Machine-learning estimates, not calculations

Within surrogate r2SCAN+rVV10, cubic PdCu$_3$ (100)/cubic VN (100) is found to have a work of separation of 1.99 J/m².
WC-type MoP (10$\bar{1}$0)/L12 ThRh$_3$ (110) was studied in surrogate r2SCAN+rVV10, where its work of separation equals 4.2 J/m².